Learned estimates of DFT results for materials that may not exist (not calculations)

* CGe(11-20) slab [P6_3mc]: an ML model of the study of adsorption in HSE06 (starting from r2SCAN's structures) adsorption energy E_ads of S at the HSE06 level -0.82 eV
* ordered Sr0.5Ca0.5MnNiAs2 [I-4m2]: ML-r2SCAN meta-GGA heat of formation -0.78 eV atom⁻¹
* tetragonal CaO2(001) on paraelectric BaAl2O4(0001): ML-r2SCAN+rVV10 with HSE06 band edges VBO (CaO2 − BaAl2O4) 0.39 eV
* TaPd5Pt2 [Pbam]: ML-DFT (PBEsol) bulk modulus B0 233 GPa